Predictions of a model fitted to DFT

crystal, symmetry, system, functional, remark, result
orthorhombic perovskite-structured LaInO3(001)/Ir(001) interface, -, -, ML-r2SCAN+rVV10 with HSE06 band edges, -, E_c − E_F at the interface 1.80 eV
(111)-oriented cubic vacancy-ordered double perovskite Rb2SnI6 surface, -, -, ML-r2SCAN+rVV10, -, VBM depth below vacuum 5.97 eV
a-(Ta2O5)0.351(HfO2)0.405(GeO2)0.243, -, -, ML-r2SCAN+rVV10, a learned potential made the glass, density 7.41 g cm⁻³
bilayer of Ti2SbS2, -, -, ML-r2SCAN+rVV10, this method failed a lab check, W_sep 0.396 J/m^2
ZrSi2(010)/fcc Co(111) junction, -, -, ML-r2SCAN+rVV10, this method failed a lab check, ideal work of separation 4.27 J/m^2
cubic Sr6Ga6Fe24Pd5, Pm-3m, -, ML-r2SCAN, -, formation energy from the elements -0.03 eV/atom
(100)-oriented monoclinic CaGa2SiO6 surface, P2_1/c, -, ML-r2SCAN+rVV10, -, surface energy σ 1.17 J/m^2
(131)-oriented monoclinic MgCa5O6 surface, C2/m, from the bulk band edges, ML-r2SCAN, -, VBM depth below vacuum 4.42 eV
monoclinic La4N2Se3, C2/m, -, ML-r2SCAN+rVV10, -, hole effective mass 1.37 m_e
Gd2GeO5, C2/c, "(110) surface, from the bulk band edges", ML-HSE06, -, VBM depth below vacuum 7.50 eV
TcRh/amorphous Al2O3, -, -, ML-r2SCAN, a learned potential made the glass; this method failed a lab check, metal gate effective work function 4.60 eV
LaAl0.5In0.5O3/Sr0.5Pb0.5HfO3 on AgNbO3(001), -, -, an ML model of a dielectric-dependent hybrid + spin-orbit coupling, this method failed a lab check, ΔE_c (second layer relative to the first layer) -1.52 eV